# Estimates from a network trained on simulations for possibly hypothetical materials (not calculations)

Task: estimate the ML-r2SCAN result for Ga4Ir15La3Rh16 in P-6m2, No. 187.
Answer: ε2 at 3 eV excluding the intraband (Drude) term 17.5